# Predictions of a model fitted to DFT for known or invented materials (not calculations)

[ML-r2SCAN] As₂Ba₅OS [Cmc2₁]: ε_s = 24
[ML-r2SCAN] gadolinium oxycyanamide(01-11) [P-3m1]: ionization potential = 5.5 eV
[ML-r2SCAN] CdCu₁₀Fe₄S₂₀Sn₅ [I-42m]: hole effective mass = 2.2 m_0
[ML-HSE06] GaLuO₇SbY [P4₁22]: high-frequency dielectric constant ε_∞ = 3.8